formula, symmetry, case, method, remark, result
NaNdEr6S8O11, P-4, -, ML-hybrid DFT (HSE06), 4f levels left out, predicted band gap 2.78 eV
Al4O4Si, Cmc21, vacancy on the O sublattice, ML-r²SCAN with HSE06 band edges, further charges may be stable, acceptor ionization energy (0/-) 2.99 eV
interface between Cu3Au(111) and Nb2O5(100) (B-type pentoxide structure), -, -, ML-r²SCAN+rVV10 with HSE06 band edges, -, φBn 0.33 eV
Ti2AlN in contact with AlN(000-1), -, -, ML-r²SCAN with HSE06 band edges, this method failed a lab check, φBn 0.37 eV
BaINSr, R-3m, -, ML-hybrid DFT (HSE06), -, predicted band gap 2.34 eV
GaGe3Hf5 (10-12) surface, P63/mcm, -, an ML model of the study of adsorption in HSE06 (starting from r²SCAN's structures), -, hydrogen adsorption energy calculated with the HSE06 hybrid functional -1.26 eV
ordered GaTe0.25Se0.75, P63mc, -, ML-hybrid DFT (HSE06), -, predicted band gap 1.42 eV
Au3C5Hf5Sn2Ti5, Amm2, -, ML-DFT (r2SCAN), -, ΔEf -0.82 eV per atom
MnSe5Sn4, Pm, "neutral vacancy on the Mn sublattice, Mn-rich regime", ML-r²SCAN+rVV10, -, defect formation enthalpy ΔHf 1.40 eV
MnTi(AsO4)2, I-4m2, -, ML-r²SCAN+U, without LO-TO splitting, highest phonon wavenumber at q = 0 (without LO–TO splitting) 915 cm-1
Nb, Im-3m, dilute Sn solute, ML-DFT (r2SCAN), -, solution energy E_sol (elemental solute reference) -0.80 eV
nitrate of potash (KNO3), R-3c, "(10-14)-oriented surface, from the bulk band edges", ML-DFT (r2SCAN), -, VBM depth below vacuum 6.50 eV